Every entry in this file is a machine-learned estimate of what the listed functional would return, not a calculated or measured result. Some random noise has been added.

This section concerns Bi occupying one Ge site and a single Bi atom replacing Ge in adjacent positions in the germanium lattice, whose binding energy (neutral pair relative to its separate neutral parts, positive if bound) in estimated HSE06 is about 0.32 eV.
Our estimated r2SCAN estimate of the impurity-modified work of separation for the Rh(001)/TiO2(110) (rutile structure) stack with 13.7 H atoms per square nanometre between the layers (remark: not checked against measurements) is 0.40 J/m².
For reference, the estimated r2SCAN+rVV10 impurity-modified work of separation for Cr(110) on TiO2(100) (rutile structure) with F at 7.4 atoms per nm² trapped beneath the film (remark: this method failed a lab check: a work of adhesion's change between two substrates) is 1.47 J/m2.
For a defect pair in hafnon, HfSiO4 with interstitial F next to P at a site normally held by O, the pair stabilization energy (energy saved by combining two neutral defects into a neutral complex) expected from estimated HSE06 is 2.68 eV.
The entry for Sb occupying one C site immediately neighbouring a single Si vacancy in SiC (F-43m) records the estimated HSE06 neutral-pair binding energy as 7.2 eV.
In the estimated HSE06 description of interstitial Mn as a nearest neighbour of B at an interstitial site in zinc-blende GaP, the pair binding strength (energy by which the neutral pair lies below its separate neutral constituents) is about 2.7 eV.
Within the estimated r2SCAN approximation, the work of adhesion (energy per area to part the interface into relaxed surfaces, leaving the impurity where the energy is lower) for an interface holding an amount of Cr equivalent to 1/4 ML between Ta(110) and M′-fergusonite-type YTaO4(010) (remark: not checked against measurements) takes the value about 0.9 J/m².
In this work, the binding energy (energy released when two neutral defects form a neutral pair) for a defect pair in SiGe, ordered as zinc blende (the real alloy is random) with Nb at a site normally held by Ge next to Re on the Si sublattice at the estimated HSE06 level is about 2.5 eV.
